* tetragonal LaCoNiAs2 (P4/nmm): ML-r²SCAN, quasi-harmonic to first order mean linear thermal expansion coefficient at 300 K from r2SCAN 13.2 ppm/°C